SnY₂Te [R3̄m] by ML-r²SCAN+rVV10 => bulk modulus 59 GPa
Sr₃In₂As₄ [P2₁/c], As vacancy, optimal growth conditions for forming the defect by ML-r²SCAN+rVV10 with HSE06 band edges (remark: further charges may be stable) => formation energy with Fermi level in mid gap 1.2 eV
(112̄6)-oriented FeBa₃O₄ surface [R3̄c] by ML-r²SCAN => surface energy 0.7 J/m2
Sc₂InAs₃O₁₂ [Imma] by ML-r²SCAN => mean electron mass 0.5 m_e
crystalline Pd gate electrode on HfSiO₄ by ML-r²SCAN (remark: a learned potential made the glass; this method failed a lab check) => effective work function 5.4 eV
C in Al at 650 K by ML-r²SCAN => free energy of segregation to grain boundaries -0.5 eV
Ti3TaVO11 [P21/m] by ML-r²SCAN => mean lattice thermal conductivity with one isotope of each element at 300 K by the Boltzmann equation in r2SCAN 3 W/(m K)
amorphous Bi40Si34La26 oxide by ML-r²SCAN+rVV10 (remark: a learned potential made the glass) => formation energy -2.6 eV/atom
CuMgLa [P3m1] by ML-r²SCAN => shear modulus 16 GPa
Ti alloyed with Nb (T = 450 K) by ML-r²SCAN => free energy of segregation to grain boundaries -0.3 eV
litharge-structured PbO(001)–RuAl(110) interface by ML-r²SCAN+rVV10 with HSE06 band edges => electron barrier 0.7 eV
Fe(100) (Im3̄m)/Ba₂PbO₄(001) (I4/mmm) by ML-r²SCAN+rVV10 with HSE06 band edges (remark: this method failed a lab check) => electron barrier -0.2 eV
HgAg₂GeSeS₃ [P1] by ML-r²SCAN+rVV10 => mean electron mass 0.15 m_e
CuCrO₂(11̄02) (R3̄m) on top of InN(112̄0) (P6₃mc) by ML-r²SCAN+rVV10 with HSE06 band edges => valence offset (film less substrate) 0.1 eV
TaNi₂Nb₂ in bilayer form by ML-r²SCAN+rVV10 (remark: this method failed a lab check) => work of separation 0.38 J/m²
VC₇ [R3̄m] by ML-r²SCAN => estimated band gap 0.0 eV
AgVO₃ (silver metavanadate) [C2/c] by ML-r²SCAN => static permittivity 9
amorphous Si64P23Zr7Ni6 oxide by ML-r²SCAN+rVV10 (remark: a learned potential made the glass) => density 2.5 g/cm³
BeP2O6 [P21/c], (010) surface, from the bulk band edges by ML-r²SCAN => ionization energy 10.5 eV
Cr₇Ga₈BiO₂₄ [Immm] by ML-r²SCAN+U => estimated band gap 2.1 eV
FeB-structured TiB(210)–Pt₃Sn(111) interface by ML-r²SCAN+rVV10 (remark: this method failed a lab check) => work of separation 4.0 J/m²
Gd₂O₃ (gadolinium oxide) [P3̄m1], (0001) slab by an ML model of the study of adsorption in HSE06+D4 (starting from r²SCAN's structures) => adsorption energy of F by HSE06+D4 1.2 eV
(001)-oriented GaAl₅CaO₁₀ surface [P1̄] by an ML model of the study of adsorption in HSE06+D4 (starting from r²SCAN's structures) => adsorption energy of H by HSE06+D4 1.3 eV
MoCoNi₂O₆ [R3], neutral Ni vacancy, Ni-rich limit by ML-r²SCAN+U => defect formation energy 3.2 eV